Calculated results with some random noise added

Formula	Symmetry	Case	Functional	Remark	Result
alpha-quartz SiO2	-	gallium-sodium pair (Ga(Si)–Na(i))	approximate hybrid DFT (HSE06)	-	binding energy Eb (Ga(Si)^{×} + Na(i)^{•} → (Ga(Si)-Na(i))^{•}, positive = bound) 0.02 eV
monoclinic HfO2	-	aluminum-strontium pair (Al(Hf)–Sr(Hf))	approximate hybrid DFT (HSE06)	the host may rearrange around Al_Hf–Sr_Hf(+1); a lower state of Al_Hf–Sr_Hf(+1) may be missing; the host may rearrange around Sr_Hf(+1)	binding energy Eb (Al(Hf)^{×} + Sr(Hf)^{•} → (Al(Hf)-Sr(Hf))^{•}, positive = bound) 1.51 eV
4H-SiC	P63mc	F on C's site next to interstitial F	approximate hybrid DFT (HSE06)	-	binding energy Eb (neutral pair from neutral constituents, positive = bound) 5.13 eV
sapphire (Al2O3)	-	gallium-magnesium pair (Ga(Al)–Mg(Al))	approximate hybrid DFT (HSE06)	-	(2+/+) level relative to the valence band maximum 0.43 eV
HfZrO4	Pc	Mg on Hf's site next to Y on Zr's site, an ordered alloy	approximate hybrid DFT (HSE06)	-	(−/3−) level relative to the valence band maximum 1.38 eV
GaN	-	diffusion of gallium-site zirconium via gallium vacancies, 2- charge state	approximate DFT (r2SCAN)	-	barrier to long-range migration in three dimensions 2.97 eV
AlN	-	boron-scandium pair (B(Al)–Sc(Al))	approximate hybrid DFT (HSE06)	-	binding energy Eb (neutral pair from neutral constituents, positive = bound) 0.2 eV
Si	-	gold-manganese pair (Au(Si)–Mn(i))	approximate hybrid DFT (HSE06)	Au_Si–Mn_i(+2) may not be converged; at or just beyond a band edge in HSE06	(2+/+) level relative to the valence band maximum 0.05 eV
m-ZrO2	-	substitutional lanthanum impurity at the zirconium site	approximate hybrid DFT (HSE06)	-	(0/−) level relative to the valence band maximum 0.74 eV
beta-Ga2O3	C2/m, No. 12	hafnium-vacancy pair (Hf(Ga)–Vac(Ga))	approximate hybrid DFT (HSE06)	Hf_Ga–v_Ga can rearrange into a lower defect; the host may rearrange around v_Ga(-2); v_Ga can rearrange into a lower defect	binding energy Eb (EF at midgap, positive = bound) 1.56 eV
ZnTe	F-43m	Cl on Te's site next to a vacancy of Te	approximate hybrid DFT (HSE06)	the host may rearrange around Cl_Te–v_Te(-1); the host may rearrange around Cl_Te(-1); v_Te can rearrange into a lower defect	binding energy Eb (Cl(Te)′ + Vac(Te)^{×} → (Cl(Te)-Vac(Te))′, positive = bound) 1.21 eV
zircon-type HfSiO4	-	aluminum-yttrium pair (Al(Si)–Y(Hf))	approximate hybrid DFT (HSE06)	-	binding energy Eb (neutral pair from neutral constituents, positive = bound) -0.01 eV
InGaZnO4	P2/m	N on O's site next to a vacancy of Zn, an ordered alloy	approximate hybrid DFT (HSE06)	the host may rearrange around N_O–v_Zn(+5); N_O–v_Zn(+5) may not be converged; N_O–v_Zn(+3) can rearrange into a lower defect; the host may rearrange around N_O–v_Zn(+3); N_O–v_Zn can rearrange into a lower defect	(5+/3+) level relative to the valence band maximum 0.09 eV